Machine-learning estimates, not calculations

Task: estimate the ML-r2SCAN+rVV10 result for In(101) in contact with YTaO4(−111) (remark: this method failed a lab check: a work of adhesion's change between two substrates).
Answer: work of interfacial separation per unit area 0.46 J/m^2

Task: estimate the ML-r2SCAN+rVV10 result for face-centered cubic Au(110) covered by tetragonal Sr2Nb5O9(001).
Answer: interface separation energy 1.8 J/m^2

Task: estimate the ML-r2SCAN+rVV10 result for orthorhombic CoGe2(110) covered by CuAu-type NbIr(100).
Answer: interface separation energy 4.24 J/m^2

Task: estimate the ML-r2SCAN+rVV10 result for cubic La(100) covered by hexagonal Ti(10-10).
Answer: interface separation energy 2.62 J/m^2

Q: What does ML-r2SCAN+rVV10 give for C2/m TaAs2(20-1) on Pnma TiSi(001)?
A: The interface separation energy is 2.01 J/m^2.

Q: What does ML-r2SCAN+rVV10 give for cubic MgPd(111) covered by cubic NdB6(111)?
A: The interface separation energy is 2.05 J/m^2.

Q: What does ML-r2SCAN+rVV10 give for Fddd TiSi2(001) on P21 Te2O5(100) (remark: this method failed a lab check: work of separation)?
A: The interface separation energy is 2.95 J/m^2.

Task: estimate the ML-r2SCAN+rVV10 result for face-centered cubic Pb(111) covered by orthorhombic Pd3S(111).
Answer: interface separation energy 2.42 J/m^2

Task: estimate the ML-r2SCAN+rVV10 result for tetragonal Ta2Ni(101) covered by face-centered cubic Au(111).
Answer: interface separation energy 4.01 J/m^2

Task: estimate the ML-r2SCAN+rVV10 result for tetragonal PrOCl(001) covered by body-centered cubic Ta(110) (remark: this method failed a lab check: work of separation).
Answer: interface separation energy 0.73 J/m^2

Q: What does ML-r2SCAN+rVV10 give for tetragonal TlSe(100) covered by orthorhombic HfTe5(010) (remark: this method failed a lab check: work of separation)?
A: The interface separation energy is 0.21 J/m^2.

Q: What does ML-r2SCAN+rVV10 give for Hf(0001) in contact with V-terminated V2AlC(0001) (remark: this method has passed no lab check, and failed one on pairs that react)?
A: The work of interfacial separation per unit area is 4.46 J/m^2.

Q: What does ML-r2SCAN+rVV10 give for Pm-3n V3Si(100) on Pnma HfSi(210)?
A: The interface separation energy is 3.27 J/m^2.

Task: estimate the ML-r2SCAN+rVV10 result for B1 LaBi(100) covered by B1 NdTe(100).
Answer: interface separation energy 1.35 J/m^2

Q: What does ML-r2SCAN+rVV10 give for P-3m1 Ta2C(01-11) on C2/c SnNb2O6(100) (remark: this method failed a lab check: work of separation)?
A: The interface separation energy is 1.31 J/m^2.

Q: What does ML-r2SCAN+rVV10 give for tetragonal Pb2ZrTiO6(100) [perovskite (110)] covered by L12 ScRh3(100) (remark: this method failed a lab check: work of separation)?
A: The interface separation energy is 2.37 J/m^2.

Task: estimate the ML-r2SCAN+rVV10 result for orthorhombic Te2SO7(110) covered by cubic V3Si(100) (remark: this method failed a lab check: work of separation).
Answer: interface separation energy 2.37 J/m^2

Q: What does ML-r2SCAN+rVV10 give for face-centered cubic Au(110) covered by tetragonal HfH2(101)?
A: The interface separation energy is 2.55 J/m^2.

Task: estimate the ML-r2SCAN+rVV10 result for rhombohedral NaRhO2(10-14) covered by full-Heusler Co2MnSn(110) (remark: this method failed a lab check: work of separation).
Answer: interface separation energy 2.4 J/m^2

Q: What does ML-r2SCAN+rVV10 give for defect chalcopyrite ZnAl2Se4(100) covered by Cu3Au-type VIr3(100) (remark: this method failed a lab check: work of separation)?
A: The interface separation energy is 2.53 J/m^2.

Task: estimate the ML-r2SCAN+rVV10 result for tetragonal CaMoO4(001) covered by tetragonal TiGa3(001) (remark: this method failed a lab check: work of separation).
Answer: interface separation energy 1.76 J/m^2

Task: estimate the ML-r2SCAN+rVV10 result for cubic NbRuSb(100) covered by trigonal IrGe4(10-11) (remark: this method failed a lab check: work of separation).
Answer: interface separation energy 2.29 J/m^2

Task: estimate the ML-r2SCAN+rVV10 result for B1 HoS(100) covered by B2 NdHg(110).
Answer: interface separation energy 1.32 J/m^2

Q: What does ML-r2SCAN+rVV10 give for cubic Ni3Ge(111) covered by hexagonal close-packed Os(0001)?
A: The interface separation energy is 4.77 J/m^2.